Machine-learning estimates, not calculations

[ML-predicted r2SCAN+rVV10] film of Zr (0001) on LaAlO₃ (101̄4) (remark: this method failed a lab check: a work of adhesion's change between two substrates): work of separation = 2.42 J/m2
[ML-predicted r2SCAN+rVV10] F-43m GaSb(100) on Pnnm OsP2(101): work of separation = 1.78 J/m2
[ML-predicted r2SCAN+rVV10] R-3m KErTe2(10-14) on F-43m BN(110): work of separation = 0.43 J/m2
[ML-predicted r2SCAN+rVV10] Au(111) on B-ended AlB2(0001) (aluminium diboride structure) (remark: this method has passed no lab check, and failed one on pairs that react): work of separation = 2.09 J/m2
[ML-predicted r2SCAN+rVV10] C2221 Y3TaO7(010) on P42/nmc HfO2(001): work of separation = 2.04 J/m2
[ML-predicted r2SCAN+rVV10] film of Sr (111) on Na₂O (111) (remark: this method failed a lab check: a work of adhesion's change between two substrates): work of separation = 0.36 J/m2
[ML-predicted r2SCAN+rVV10] cubic SrTl (110) with a tetragonal Zr₃Te (110) overlayer: work of separation = 2.12 J/m2
[ML-predicted r2SCAN+rVV10] Pnma K2SO4(100) on Pbcm PbO(100): work of separation = 0.27 J/m2
[ML-predicted r2SCAN+rVV10] tetragonal Ni₃P (100) with a W (100) [Im3̄m] overlayer: work of separation = 5.5 J/m2
[ML-predicted r2SCAN+rVV10] tetragonal FePt (001) with an orthorhombic NiB (110) overlayer: work of separation = 4.87 J/m2
[ML-predicted r2SCAN+rVV10] monoclinic NbSe₃ (001) with a cubic PaN (100) overlayer: work of separation = 2.27 J/m2
[ML-predicted r2SCAN+rVV10] tetragonal Ba₂ZrO₄ (001) with a tetragonal Ti₄O₅ (001) overlayer (remark: this method failed a lab check: work of separation): work of separation = 1.29 J/m2
[ML-predicted r2SCAN+rVV10] P-62m Pd2Si(10-10) on Fm-3m Ir(110): work of separation = 4.16 J/m2
[ML-predicted r2SCAN+rVV10] hexagonal AuSn (0001) with a cubic AuZn (100) overlayer: work of separation = 2.27 J/m2
[ML-predicted r2SCAN+rVV10] P42/mnm CrO2(100) on R-3c TeO3(11-20) (remark: this method failed a lab check: work of separation): work of separation = 2.93 J/m2
[ML-predicted r2SCAN+rVV10] hexagonal LaZn₅ (0001) with a hexagonal Ti₃AlC₂ (0001) overlayer: work of separation = 3.95 J/m2
[ML-predicted r2SCAN+rVV10] Pm-3m VTc(100) on Fm-3m YPo(100): work of separation = 2.32 J/m2
[ML-predicted r2SCAN+rVV10] trigonal SrSb₂O₆ (112̄0) with a monoclinic ZrSe₃ (001) overlayer: work of separation = 0.3 J/m2
[ML-predicted r2SCAN+rVV10] trigonal Ba₅Nb₄O₁₅ (0001) with a tetragonal CsAgO (101) overlayer: work of separation = 0.62 J/m2
[ML-predicted r2SCAN+rVV10] cubic Pd (111) with a cubic LaPd₃ (110) overlayer: work of separation = 3.21 J/m2
[ML-predicted r2SCAN+rVV10] cubic RuSi (110) with a cubic ScPd₃ (110) overlayer (remark: this method failed a lab check: work of separation): work of separation = 3.8 J/m2
[ML-predicted r2SCAN+rVV10] tetragonal TeO₂ (100) with an orthorhombic CaTi₂O₄ (001) overlayer (remark: this method failed a lab check: work of separation): work of separation = 2.29 J/m2
[ML-predicted r2SCAN+rVV10] cubic LaRh₂ (110) with a cubic Co₂MnGe (110) overlayer: work of separation = 3.5 J/m2
[ML-predicted r2SCAN+rVV10] orthorhombic BiTi₈O₇ (010) with a rhombohedral Ni₃S₂ (011̄2) overlayer: work of separation = 2 J/m2